Machine-learned estimates follow: all values approximate what the named method would give, and none is a calculation or measurement. Some random noise has been added.

Evaluating the E_bind (> 0 is attractive) for neutral pair from neutral constituents for an yttrium–iron defect pair (YSc–FeSc) in cubic Sc₂O₃ with estimated HSE06 gives about 0.58 eV.
For reference, the estimated HSE06 pairing energy (neutral defects, > 0 is attractive) for the C–Ru complex (C_B–Ru_i) in zinc-blende boron monoarsenide is 0.55 eV.
The estimated HSE06 data give the pair binding energy for neutral defects (positive means attraction) for the Hf_i-N_O associate in α-tin(II) oxide as about 0.9 eV.
The estimated HSE06 number for the association energy (neutral defects, energy cost of separating the pair) of the Ti-Cu pair (Ti<sub>Y</sub>–Cu<sub>i</sub>) in C-type yttrium sesquioxide is 0.7 eV.
We consider Te on Se's site next to interstitial S in zinc-blende ZnSe (F-43m), for which the estimated HSE06 pair binding energy for neutral defects (isolated defects minus complex) is 0.8 eV.
Note on the Mo_Al-Zr_i associate in wurtzite aluminium nitride (P63mc): binding energy of the complex (positive if bound) for neutral pair from neutral constituents with estimated HSE06 is 1.4 eV.
Entry for a vacancy of Mo next to interstitial Cu in 2H-MoS2 (P63/mmc): estimated HSE06 association energy (neutral pair from neutral constituents, positive means attraction) = 2.6 eV.
Next is interstitial Hf next to interstitial Zn in CuAu-I ordered InGaAs2 (P-4m2, an ordered alloy), where estimated HSE06 puts the association energy (neutral pair from neutral constituents, positive if bound) at 0.62 eV.
Within estimated HSE06, the binding energy (positive if they attract) (between neutral defects) for the Ag_i–Mn_i complex in InGaZnO4 (P2/m, ordered alloy structure) comes to about 0.5 eV.
Property: association energy (energy released on pairing, with all species neutral); system: an added scandium atom on top of the layer and an adsorbed zinc atom on neighbouring sites in MoTe2 monolayer; estimated HSE06 value: about 2.1 eV.
System: a Mn–S defect pair (Mn_i–S_O) in baddeleyite (zirconium dioxide); functional: estimated HSE06; binding energy of the complex (positive = bound) for neutral pair from neutral constituents: 0.4 eV.
For the B–O complex (B_i–O_N) in wurtzite AlN, estimated HSE06 gives the binding energy (positive if they attract) (between neutral defects) as 0.8 eV.
The predicted binding energy (positive if they attract) (between neutral defects) for a hydrogen–tantalum defect pair (H_O–Ta_i) in cassiterite (SnO2), using estimated HSE06, is 1.1 eV.
For the binding energy (> 0 is attractive) for neutral defects of the ($\mathrm{Ta_{Ga}}$–$\mathrm{P_{Ga}}$) defect complex in CuAu-I ordered As$_2$GaIn (alloy with ordered site occupancy), estimated HSE06 yields 0.4 eV.
